# Values estimated by a neural network for possibly hypothetical materials

With ML-r²SCAN+rVV10, we obtain for amorphous Zn72B20Al8 oxynitride with 20% N (remark: a learned potential made the glass) a dens. of 4.63 g/cm^3.

With ML-r²SCAN+rVV10, we obtain for a-AlGeWOx (Al:Ge:W = 55:35:10) (remark: a learned potential made the glass) a dens. of 4.07 g/cm^3.